ML estimates for known or invented materials:

* Cs2KLuCl6 (Fm-3m): ML-r2SCAN+rVV10 shifted to the HSE06 gap onset of direct absorption at 10 per μm 7.22 eV
* Mg5Ca2SeS4O2 (R-3m, #166): ML-r2SCAN+rVV10 shifted to the HSE06 gap onset of direct absorption at 10 per μm 4.89 eV
* Ti7RbI2Cl17 (Pnma, #62): ML-r2SCAN+U+rVV10 shifted to the HSE06 gap onset of direct absorption at 10 per μm 2.11 eV
* NbGd3O7 (P-1, #2): ML-r2SCAN shifted to the HSE06 gap onset of direct absorption at 10 per μm 4.97 eV
* C30H30MgF6Ta6O2 (P-1, #2): ML-r2SCAN+rVV10 shifted to the HSE06 gap onset of direct absorption at 10 per μm 3.13 eV
* ZnFr2F5 (P4/mmm, #123): ML-r2SCAN shifted to the HSE06 gap onset of direct absorption at 10 per μm 2.50 eV
* S2O11P2 (Pnma, #62): ML-r2SCAN shifted to the HSE06 gap onset of direct absorption at 10 per μm 8.61 eV
* MoBi6O9Cl6 (Pc, #7): ML-r2SCAN shifted to the HSE06 gap onset of direct absorption at 10 per μm 3.79 eV
* Sn2CoCu4S7 (C2, #5): ML-r2SCAN shifted to the HSE06 gap onset of direct absorption at 10 per μm 1.69 eV
* KBaNpO4 (I4mm): ML-r2SCAN shifted to the HSE06 gap onset of direct absorption at 10 per μm 4.55 eV
* Tl3LiSe2 (C2/m, #12): ML-r2SCAN+rVV10 shifted to the HSE06 gap onset of direct absorption at 10 per μm 2.02 eV
* Sr4Si6O19 (I23): ML-r2SCAN shifted to the HSE06 gap onset of direct absorption at 10 per μm 7.36 eV